- Na4SrGe2Te6 in C2: ML-r2SCAN+rVV10 electron band mass 0.6 m₀
- amorphous B50Si44P6 oxide: ML-r2SCAN+rVV10 (remark: a learned potential made the glass) ΔEf -2.7 eV atom⁻¹
- Y2Sc4Te3Se6 in Immm, (112) surface: ML-DFT (r2SCAN) ionization energy 5.4 eV
- P dissolved in Al at 550 K: ML-DFT (r2SCAN) free energy of grain boundary segregation -0.6 eV
- AlB3Sb3AsO12 in P2_12_12_1, temperature: 300: ML-DFT (r2SCAN) isotope-pure κph at T = 300 K, averaged over directions (BTE, r2SCAN) 1.8 W/(m K)
- K2Ta2GaSb7O18 in P-1: ML-DFT (r2SCAN) effective mass of holes 4 m₀
- Sr3MgS7 in Imm2: ML-r2SCAN+rVV10 effective mass of holes 1.2 m₀
- YSeF in P21/m, Pd on Y's site: ML-hybrid DFT (HSE06) (remark: further charges may be stable) transition level ε(+/0) measured from the VBM 0.4 eV